# ML estimates for materials that may not exist

Calculations on 92.5HfO₂–3.8Sc₂O₃–3.8Ta₂O₅ glass (mol%) with ML-r²SCAN+rVV10 (remark: a learned potential made the glass) yield a formation energy per atom of -3.7 eV atom⁻¹. With ML-r2SCAN, we obtain for P₆₂B₃₃Ni₅ glass (remark: a learned potential made the glass) a formation energy per atom of -0.1 eV atom⁻¹. Calculations on amorphous Si40Nb60 with ML-r²SCAN+rVV10 (remark: a learned potential made the glass) yield a formation energy per atom of -0.4 eV atom⁻¹. Calculations on glassy Ni₄₂W₃₅B₂₃ with ML-r2SCAN (remark: a learned potential made the glass) yield a formation energy per atom of 0.0 eV atom⁻¹. Calculations on 55.2GeO₂–30.2HfO₂–10.4TiO₂–4.2Bi₂O₃ glass (mol%) with ML-r²SCAN+rVV10 (remark: a learned potential made the glass) yield a formation energy per atom of -2.4 eV atom⁻¹. With ML-r²SCAN+rVV10, we obtain for amorphous Co47As35In18 oxide (remark: a learned potential made the glass) a formation energy per atom of -1.7 eV atom⁻¹. Calculations on 89SiO₂–11ZnO glass (mol%) with ML-r²SCAN+rVV10 (remark: a learned potential made the glass) yield a formation energy per atom of -2.9 eV atom⁻¹. Calculations on Si₆Se₅₃S₄₁ glass with ML-r²SCAN+rVV10 (remark: a learned potential made the glass) yield a formation energy per atom of 0.0 eV atom⁻¹. With ML-r²SCAN+rVV10, we obtain for P₆₁S₃₉ glass (remark: a learned potential made the glass) a formation energy per atom of -0.1 eV atom⁻¹. With ML-r²SCAN+rVV10, we obtain for amorphous Si66La34 oxynitride with 50% N (remark: a learned potential made the glass) a formation energy per atom of -2.3 eV atom⁻¹. Calculations on 55TiO₂–45PbO glass (mol%) with ML-r²SCAN+rVV10 (remark: a learned potential made the glass) yield a formation energy per atom of -2.6 eV atom⁻¹. With ML-r²SCAN+rVV10, we obtain for amorphous Ge23Sb25Te20Se32 (remark: a learned potential made the glass) a formation energy per atom of -0.1 eV atom⁻¹.